Estimates for ideal, clean interfaces

compound & method & remark & work of separation [J/m²] \\
\hline
orthorhombic Co$_{2}$Si (100)/hexagonal MgTe (10$\bar{1}$0) stack & surrogate r2SCAN+rVV10 & this method failed a lab check: work of separation & 1.52 \\
cubic V$_{3}$Ge (100)/cubic PaAs (100) stack & surrogate r2SCAN+rVV10 & - & 2.65 \\